Estimates, from a fitted model

# ML-estimated Debye temperature [K]; ML-estimated bulk modulus [GPa]; ML-estimated shear modulus G [GPa]; ML-estimated thermal conductivity λ [W/(m K)]
CoIn1.6Sn0.4 (I4/mcm) 280 101 51 15
Re0.7Os0.3 430 383 210 50
Ge1 Ta1 Zn1 350 142 79 12
Pb0.8SeSr0.2 180 51 26 0.9
CePt1.11Si0.89 220 113 40 2.5
Bi0.07PdPb1.93 150 73 20 16
B2 C1 Er1 Ir2 320 238 79 19
CaTe3 180 31.4 18 8
As1 La1 Ni3 (P4/nmm) 280 115 45 11
Fe0.97Ga0.03 (Im-3m) 460 159 79 55
Mg3Sb0.4975Bi1.4925Te0.009Se0.001 180 40.7 14 1.1
Mn1 Se4 V2 (C2/m) 250 67 35 2.5
Al9 Ba1 S2 (P6/mmm) 390 63 37 17
S1 Te1 Zn1 (P-3m1) 250 52 24 1.4
Ca0.3K0.7SbO3 470 103 58 2.8
Li3CeAs2 350 49.9 39 2.8
K1 O8 Sc1 W2 290 51 25 2.9
LuCdAl4 340 80 45 32
Cr2 Li1 O8 Y1 430 95 35 4.0
Nb0.8Mn2.2 (P6_3/mmc) 420 150 90 6.6
Sb1 Se1 Tb1 240 74 38 10
Lu1 Ni4 Pt2 310 186 76 25
La2Fe25P11.88As0.12 470 163 80 3.3
LiFeTe 220 32.3 18 2.6
Ba1 In2 Mg2 230 34.5 20 22
Al1 Br1 H4 Na2 O4 360 30.0 16 1.7
La1 Ni1 Sb2 260 77 37 11
GaLuCo4 330 145 57 15
Li1 Rb1 Se3 Zr1 200 28.5 18 0.9
Co2 Cu1 Se4 250 100 31 3.8
Li0.3TaS1.2Se0.8 230 71 37 2.6
CaSb12Os4 (Im-3) 270 108 54 2.2